Estimates for ideal, clean interfaces

| formula | method | remark | work of separation [J/m²] |
|---|---|---|---|
| cubic RhSi(100)/tetragonal NbP(001) junction | ML-estimated r²SCAN+rVV10 | - | 4.4 |
| hexagonal TaSi2(0001)/cubic Laves phase ScNi2(111) junction | ML-estimated r²SCAN+rVV10 | - | 5.3 |
| tetragonal Y2BiO2(103)/emplectite BiCuS2(001) junction | ML-estimated r²SCAN+rVV10 | this method failed a lab check: work of separation | 0.9 |
| P6/mmm VB2(10-11) on P4/mmm CoPt(001) | ML-estimated r²SCAN+rVV10 | - | 4.8 |
| rhombohedral Ti2O3(0001)/fcc Cu(100) junction | ML-estimated r²SCAN+rVV10 | - | 2 |
| orthorhombic Sc2S3(001)/cuprite Cu2O(110) junction | ML-estimated r²SCAN+rVV10 | - | 1.6 |
| Pbcn W2C(111) on Pm-3m TiTc(100) | ML-estimated r²SCAN+rVV10 | - | 6 |
| orthorhombic SrGa2Te4(110)/hexagonal InGaO3(10-10) junction | ML-estimated r²SCAN+rVV10 | - | 1.1 |